Approximate values from a learned model for known or invented materials (not simulated directly).

According to ML-r2SCAN, monoclinic YGa₃O₆ (C2/c) has an electronic permittivity of 3.71. According to ML-r2SCAN, K3Sc(O2)4 (I-42m) has an electronic permittivity of 2.61. At the ML-r2SCAN level, orthorhombic KZnBrCl₂ (Pnma) shows an electronic permittivity by r2SCAN of 2.77. At the ML-HSE06, on the structure from r²SCANh level, Ni8O7 (Fm-3m) shows an electronic permittivity in HSE06 of 6.02. At the ML-r2SCAN level, Sr3Al3NbTi2O14 (P321) shows an electronic permittivity of 3.63. At the ML-r2SCAN level, monoclinic FeSbO₄ (P2/c) shows an electronic permittivity by r2SCAN of 5.28. At the ML-r2SCAN level, Sr2PdTiO6 (P21/c) shows an electronic permittivity of 7.66. According to ML-r2SCAN, orthorhombic Cs₂LiAsS₄ (Cmc2₁) has an electronic permittivity of 3.61. At the ML-HSE06 level, hexagonal CuAlO₂ (P6₃/mmc) shows an electronic permittivity of 4.59. At the ML-HSE06 level, rhombohedral ordered Y₂Ge₁.₅Sn₀.₅O₇ (R-3m) shows an electronic permittivity of 3.83. At the ML-HSE06 level, trigonal MgNbBF₈ (P312) shows an electronic permittivity of 2.05. At the ML-r2SCAN level, SrZrSe3 (Pnma) shows an electronic permittivity of 9.1. According to ML-HSE06, monoclinic LiVO₂F₂ (P2₁) has an electronic permittivity of 3.28. According to ML-r2SCAN, SrCaAuBiO6 (P-1) has an electronic permittivity of 5.39. At the ML-r2SCAN level, KAl3Ge2O9 (P63/mmc) shows an electronic permittivity of 2.80. At the ML-r2SCAN level, orthorhombic In₄SnO₇ (Pmn2₁) shows an electronic permittivity of 4.26. According to ML-HSE06, rhombohedral Ca₄ZrO₆ (R-3c) has an electronic permittivity of 3.61. At the ML-r²SCANh level, Sn12Bi3Te8P3Se4 (C2/m) shows an electronic permittivity of 28.0. According to ML-HSE06, monoclinic Sr₂Ba₂O₂SeS (P2₁) has an electronic permittivity of 4.04. At the ML-HSE06 level, orthorhombic NiIn₂GeO₆ (Pna2₁) shows an electronic permittivity of 4.04. According to ML-r2SCAN, tetragonal Nd₂InO₃N (I4mm) has an electronic permittivity of 5.44. According to ML-r²SCAN and r²SCAN+rVV10, Cs2KMgInSn3 (P212121) has an electronic permittivity of 9.5. According to ML-r²SCAN and HSE06, triclinic AgSbF₆ (P-1) has an electronic permittivity of 2.20. At the ML-PBEsol level, monoclinic Mg₂Pt₃Pb₂O₁₁ (P2/m) shows an electronic permittivity of 10.1. According to ML-HSE06, orthorhombic GaSiP (Imm2) has an electronic permittivity of 10.0. According to ML-HSE06, rhombohedral Na₂Ca₃Br₈ (R-3m) has an electronic permittivity of 2.71. At the ML-HSE06 level, orthorhombic SrGa₂Se₄ (Fddd) shows an electronic permittivity of 5.59. At the ML-HSE06 level, KTa2O(HSbO4)(SbO4) (P21/m) shows an electronic permittivity of 4.04. According to ML-r2SCAN, rhombohedral Ba₂Si₃C₆N₄ (R3c) has an electronic permittivity by r2SCAN of 4.33. At the ML-HSE06 level, monoclinic ordered Na₀.₅Li₀.₅C₆Br₄O₂ (P2₁/c) shows an electronic permittivity of 3.08. At the ML-r2SCAN level, orthorhombic RbLaZnTe₃ (Cmcm) shows an electronic permittivity by r2SCAN of 5.88. According to ML-r2SCAN, tetragonal As₂O₅ (I-4) has an electronic permittivity by r2SCAN of 3.33.